Estimated by a model fitted to DFT

tetragonal SrTiO3, one N atom in an interstitial position and F at a site normally held by O side by side by ML-predicted HSE06 → complex binding energy with E_F at the host's own trapped hole's level -0.02 eV
zinc-blende GaAs, Cd_Ga-V_Ga pair with charge -4 by estimated r2SCAN → migration barrier 2.06 eV
Si (Fd-3m), Mn_i with charge +2, diamond-cubic by ML-estimated r2SCAN → kinetic barrier to long-range diffusion 0.8 eV
4H-SiC (P63mc), Mg on C's site next to Ti on Si's site by estimated HSE06 → binding energy of the complex formed via Mg_C(-2) + Ti_Si(0) → Mg_C–Ti_Si(-2) 0.64 eV
zinc-blende ZnS, interstitial nitrogen beside interstitial copper by ML-predicted HSE06 (remark: shallow levels aren't counted) → energy of the +2/+1 transition above the valence band top 0.31 eV
wurtzite AlN, nearest-neighbor pair of a Sn_Al substitution and substitutional Se on the N sublattice by estimated HSE06 → binding energy for all-neutral constituents 2.16 eV
BN (F-43m), complex of the F interstitial and substitutional Ta on the B site at nearest-neighbour separation by ML-predicted HSE06 → E_B (neutral) 4.86 eV
rutile SnO2 (P42/mnm), nearest-neighbor pair of a Mg_Sn substitution and substitutional C on the O sublattice by ML-estimated HSE06 → charge-neutral pair binding energy 5.79 eV
o-HfO2 (Pca21), H atom at an interstitial site beside a Ti atom occupying a Hf site by estimated HSE06 → binding energy (positive if they attract) (Ti_Hf(0) + H_i(+1) → Ti_Hf–H_i(+1)) 0.21 eV
zinc-blende AlAs, complex of a vacancy left by a missing Al atom and interstitial K at nearest-neighbour separation by surrogate HSE06 (remark: shallow levels aren't counted) → transition level for 0/-1 relative to the VBM 0.64 eV
α-quartz SiO2, Hf on the Si site next to Se substituting for O by ML-predicted HSE06 → binding energy (positive if they attract) (between neutral defects) 0.08 eV
A-La2O3, substitutional W on the La site immediately neighbouring the Zn-on-La substitution by ML-predicted HSE06 (remark: shallow levels aren't counted) → ε(-4/-5) − E_V 5.18 eV
zinc-blende GaP, nearest-neighbor pair of a F interstitial and C replacing a Ga atom by ML-estimated HSE06 → complex binding energy for total charge 0 0.99 eV
bixbyite Y2O3, complex of substitutional Sb on the Y site and the Si_O substitutional defect at nearest-neighbour separation by estimated HSE06 → association energy for Sb_Y(+2) + Si_O(0) → Sb_Y–Si_O(+2) 2.09 eV
zinc-blende GaSb, P on the Ga site paired with a Ga vacancy [-1] by surrogate r2SCAN → migration barrier 1.87 eV
rutile GeO2, Mn(i) carrying total charge +4 by surrogate HSE06 → migration barrier 1.24 eV
bixbyite In2O3, C occupying one O site with one Li atom in an interstitial position as its nearest neighbour by ML-HSE06 → energy gain upon C_O(+6) + Li_i(+1) → C_O–Li_i(+7) -1.68 eV
ZnTe, interstitial Ge atom [0], zinc-blende by surrogate r2SCAN → energy barrier for diffusion (excluding formation) 0.55 eV
hafnon (HfSiO4), first-neighbour pair formed by substitutional Na on the Si site and N substituting for O by surrogate HSE06 (remark: shallow levels aren't counted) → transition level above valence band (+1/0) 2.54 eV
ordered crystalline ZnGaInO4 (No. 10), vanadium interstitial migration, +1 charge state by ML-predicted r²SCAN → migration barrier 1 eV
β-Si3N4 (P63/m), S in place of one N atom beside an Al_Si substitution by ML-estimated HSE06 → binding energy of the neutral pair 4.89 eV
TiO2, interstitially diffusing Se in charge state -2, rutile by estimated HSE06 → migration enthalpy 1.46 eV
Sc2O3 (Ia-3), Y_i [+3], bixbyite by ML-predicted r2SCAN → migration enthalpy 2.1 eV
orthorhombic Si2N2O, nearest-neighbour configuration of the C-on-Si substitution and the P-on-N substitution by surrogate HSE06 (remark: shallow levels aren't counted) → (+1/0) level measured from the valence band maximum 1.33 eV